formula	space group	method	remark	result
Nb(110)–single-layer h-BN interface	-	ML-r²SCAN+rVV10	-	energy per unit area to separate the interface into unrelaxed slabs 1.01 J/m^2
(Al,Gd)O$_{x}$-inserted amorphous SiO$_{2}$/HfO$_{2}$ (inserted cations: 75% Al, 25% Gd)	-	ML-r2SCAN	a learned potential made the glass; this method failed a lab check; the HfO2 is largely crystalline	ΔV$_{T}$ -0.046 V
Zn0.4375Cd0.5625S0.5625Te0.4375/GaP0.25Sb0.75 on InP(110)	-	ML-HSE06 with spin–orbit coupling	this method failed a lab check	barrier height for electrons going from Zn$_{0.4375}$Cd$_{0.5625}$S$_{0.5625}$Te$_{0.4375}$ to GaP$_{0.25}$Sb$_{0.75}$ 0.31 eV
In$_{7}$Mg$_{5}$Rh$_{5}$Zn$_{2}$	P1	ML-r2SCAN	-	estimated bandgap energy 0.00 eV